Estimated by a model fitted to DFT

| formula | symmetry | case | method | remark | result |
|---|---|---|---|---|---|
| wurtzite AlN | - | Nb on Al's site next to interstitial N | estimated HSE06 | - | association energy for Nb_Al(0) + N_i(-3) → Nb_Al–N_i(-3) 1.74 eV |
| SnO | - | interstitial W atom in the +6 charge state, tetragonal | ML-estimated HSE06 | - | diffusion barrier 1.58 eV |
| diamond cubic Si | - | titanium in place of one silicon atom paired with a Cu_i interstitial | ML-estimated HSE06 | shallow levels aren't counted | thermodynamic charge transition level (+1/0) from the valence band 1.01 eV |
| cubic CdTe | - | nearest-neighbor pair of a P_Te substitution and I in place of one Te atom | ML-HSE06 | - | neutral-state association energy 1.89 eV |
| bixbyite Sc2O3 | - | Sr atom occupying a Sc site paired with Sr replacing a Sc atom | ML-estimated HSE06 | - | binding energy in the neutral charge state 0.52 eV |
| SiGe, ordered as zinc blende (the real alloy is random) | - | K at an interstitial site paired with Sn at a site normally held by Ge at nearest-neighbour distance | ML-estimated HSE06 | - | pair binding energy at total charge +1 0.11 eV |
| Hf0.5Zr0.5O2 in hafnia's polar orthorhombic form, with Hf and Zr in alternate (001) planes | - | Al_Hf-Sc_Zr complex | surrogate HSE06 | - | pair binding energy (Al_Hf(-1) + Sc_Zr(-1) → Al_Hf–Sc_Zr(-2)) -0.07 eV |
| diamond | - | single As atom replacing C and Cl occupying one C site side by side | ML-predicted HSE06 | - | complex binding energy for total charge -1 4.67 eV |
| BN | F-43m | interstitial N next to interstitial vanadium (V, which isn't a vacancy) | ML-predicted HSE06 | - | binding energy Eb for Fermi level at the valence band maximum (energy cost of separating the pair) 0.02 eV |
| alpha-quartz SiO2 | - | fluorine interstitial paired with interstitial lithium | ML-HSE06 | - | complex binding energy, F_i(-1) + Li_i(-1) → F_i–Li_i(-2) -0.19 eV |
| rhombohedral LaAlO3 | - | Li at a site normally held by La immediately neighbouring B on the La sublattice | ML-predicted HSE06 | - | fixed-charge binding energy (q = -1) 0.7 eV |
| bixbyite In2O3 | - | Br at an O site next to Ga substituting for In | ML-estimated HSE06 | shallow levels aren't counted | +3/+1 ionization level above the VBM 0.45 eV |
| GaP | - | Be_Ga–V_Ga complex in charge state -4, zinc-blende | estimated r2SCAN | - | migration barrier 2.05 eV |
| monoclinic Ga2O3 | - | first-neighbour pair formed by C at a site normally held by O and Fe on the Ga sublattice | ML-predicted HSE06 | - | binding energy (positive if they attract) (C_O(+4) + Fe_Ga(+1) → C_O–Fe_Ga(+5)) 0.16 eV |
| rock-salt MgO | - | first-neighbour pair formed by the Cl_i defect and one Li atom in place of a host Mg atom | ML-estimated HSE06 | - | binding energy (positive if they attract) (between neutral defects) 3.96 eV |
| zinc-blende GaAs | F-43m | nearest-neighbour pair of Si substituting for Ga and an interstitial Co atom | ML-predicted HSE06 | - | binding energy for Si_Ga(+1) + Co_i(+1) → Si_Ga–Co_i(+2) -0.37 eV |
| 2H-MoS2 | P63/mmc | nearest-neighbor pair of substitutional calcium on the molybdenum sublattice and substitutional carbon on the molybdenum sublattice | estimated HSE06 | - | binding energy (positive if they attract) (C_Mo(-1) + Ca_Mo(-1) → C_Mo–Ca_Mo(-2)) 1.23 eV |
| ZnS | F-43m | niobium migration by the interstitial mechanism, zinc-blende, charge +1 | estimated r2SCAN | - | kinetic barrier to long-range diffusion 1.16 eV |
| GeO2 | - | Se_O + V_O complex with charge 0, α-quartz | ML-predicted r2SCAN | - | migration barrier 3.47 eV |
| ZrO2 | P21/c | Zn(i) carrying total charge 0, monoclinic | ML-HSE06 | - | migration barrier 2.2 eV |
| Si3N4 | P63/m | arsenic migration by the vacancy mechanism, β-phase, on N's site, paired with a vacancy of N, charge -1 | surrogate r2SCAN | - | migration enthalpy 4.87 eV |
| ZnO | - | Mn_Zn–V_Zn complex in charge state -2, wurtzite | surrogate r2SCAN | - | migration enthalpy 1.1 eV |
| tetragonal SrTiO3 | I4/mcm | Ba on the Sr site paired with Mn on the Ti site | ML-estimated HSE06 | shallow levels aren't counted | ε(+2/+1) − E_V 0.5 eV |
| Al2O3 | C2/m | interstitial Sb atoms, q = +3, θ-phase | estimated r2SCAN | - | rate-limiting migration barrier 1.38 eV |
| InGaZnO4 | P2/m | nearest-neighbor pair of oxygen in place of one gallium atom and a sodium atom occupying a gallium site, an ordered alloy | ML-HSE06 | shallow levels aren't counted | (+1/0) level measured from the valence band maximum 0.6 eV |
| rutile SnO2 | P42/mnm | vacant Sn site next to Zr at a site normally held by Sn | surrogate HSE06 | shallow levels aren't counted | ε(-1/-3) referenced to the valence band edge 2.31 eV |
| Si2N2O | Cmc21 | migration of interstitial iodine, orthorhombic, charge -1 | estimated r2SCAN | - | migration barrier 0.81 eV |
| LiTaO3 | R3c | Be atom at an interstitial site carrying total charge +2, rhombohedral | ML-estimated r2SCAN | - | energy barrier for diffusion (excluding formation) 0.95 eV |
| fluorite CaF2 | - | single Ca vacancy immediately neighbouring Cl at an interstitial site | estimated HSE06 | shallow levels aren't counted | (-1/-2) level measured from the valence band maximum 3.98 eV |
| beta-SiC | - | Re on Si's site next to interstitial H | estimated HSE06 | - | binding energy (Fermi level at the valence band's top) -1.02 eV |
| wurtzite GaN | P63mc | Ba occupying one Ga site in the first coordination shell of the Ge-on-Ga substitution | surrogate HSE06 | - | binding energy associated with Ba_Ga(+1) + Ge_Ga(+1) → Ba_Ga–Ge_Ga(+2) -0.07 eV |
| m-HfO2 | - | one In atom in place of a host Hf atom immediately neighbouring the Cu-on-Hf substitution | ML-predicted HSE06 | - | binding energy (positive if they attract) (Fermi level at mid-gap) -0.15 eV |